# Output of a DFT surrogate for materials that may not exist

Th2ZnSb7 [P-4m2]; ML-r2SCAN; mean interband ε2 from 800 to 2500 nm 24.1
Nb3PbN [C2/m]; ML-r2SCAN; mean interband ε2 from 800 to 2500 nm 42.0
Nb2Pd [Fmmm]; ML-r2SCAN; mean interband ε2 from 800 to 2500 nm 47.3
Ni7Rh [I4/mmm]; ML-r2SCAN; mean interband ε2 from 800 to 2500 nm 44.5
Y5CoPd6Rh3 [Cmcm]; ML-r2SCAN; mean interband ε2 from 800 to 2500 nm 37.6
ZrHfAl5 [P4/mmm]; ML-r2SCAN; mean interband ε2 from 800 to 2500 nm 26.8
Sr13Ca3TaNb6Pt [P3]; ML-r2SCAN; mean interband ε2 from 800 to 2500 nm 31.8
Ta2Cr3Se9S [Pmm2]; ML-r²SCAN+rVV10; mean interband ε2 from 800 to 2500 nm 6.2